Learned estimates of DFT results for materials that may not exist (not calculations):

## MgCrO4 in C2/m
ML-r2SCAN+rVV10 results
predicted band-gap energy: 2.72 eV

## Cd2InO2(ScO3) in No. 55
ML-r²SCAN results
predicted band-gap energy: 1.61 eV